Surrogate-model predictions for possibly hypothetical materials:

With ML-DFT-r2SCAN, we obtain for Ti17Al4Mo5Pd2 [Fmmm] a Drude plasma frequency of 2.04 eV.
With an ML model of a dielectric-dependent hybrid + spin-orbit coupling, we obtain for the Sr0.5Ca0.5HfO3/KTaO3 interface on LaIn0.5Lu0.5O3(001) (remark: this method failed a lab check) a barrier height for holes going from Sr0.5Ca0.5HfO3 to KTaO3 of -0.49 eV.
With ML-r²SCAN with HSE06 band edges, we obtain for PdSn on Si(111), with segregated Te (remark: this method failed a lab check) a φ_Bn of 0.44 eV.
Calculations on FrBiSe2 (francium bismuth selenide) [#166] with ML-DFT-HSE06 yield an estimated band-gap energy of 1.55 eV.
With ML-DFT-r2SCAN, we obtain for CaAg2HfF8 (calcium silver hafnium fluoride) [#10] an ε_s of 9.2.
With ML-r²SCAN+rVV10 with HSE06 band edges, we obtain for Fe (110) bonded to Zr-terminated SrZrO3 (101) a φ_Bn of 1.85 eV.
Calculations on CaCu9P4 [I4/mcm] with ML-DFT-r2SCAN yield a shear modulus of elasticity of 54 GPa.
With ML-HSE06 + spin-orbit coupling, we obtain for the Al0.5625Ga0.4375As0.875Sb0.125/InAsP (P fraction 0.9375) interface on InP(001) (remark: this method failed a lab check) a barrier height for holes going from Al0.5625Ga0.4375As0.875Sb0.125 to InAs0.0625P0.9375 of 0.38 eV.
Calculations on Li3In(PO4)2 [C2/m] with ML-DFT-r2SCAN (remark: without LO-TO splitting) yield a highest-frequency Γ mode without LO–TO splitting of 1147 cm⁻¹.
With ML-r²SCAN+U, we obtain for CePS4 [#180] (remark: without LO-TO splitting) a highest-frequency Γ mode without LO–TO splitting of 582 cm⁻¹.
With ML-DFT-r2SCAN, we obtain for Ba12InSi5 (barium indium silicide) [#11] a Drude plasma frequency of 0.91 eV.
Calculations on CuAu (101) bonded to CaO (110) with ML-r²SCAN+rVV10 with HSE06 band edges yield a φ_Bn of 2.51 eV.
Calculations on intermetallic TaNiRuAg [#47] with ML-DFT-r2SCAN yield a shear modulus of elasticity of 94 GPa.
Calculations on amorphous Si54Ca16B17La13 oxynitride with 42% N with ML-DFT-r2SCAN (remark: a learned potential made the glass) yield a static dielectric constant ε_0 of 10.1.
With ML-DFT-r2SCAN, we obtain for OsB2 on BP (110) an interface energy E_int of 2.17 J m⁻².
With ML-DFT-HSE06, we obtain for La2TiPt3Ge4 (lanthanum titanium platinum germanide) [#115] an estimated band-gap energy of 0.00 eV.